These calculated values have been blurred a little, so none is exact

We ran approximate HSE06 on Si on Hf's site next to Ta on Hf's site in polar orthorhombic HfO2 and found that its binding energy of the +1 complex is 0.13 eV.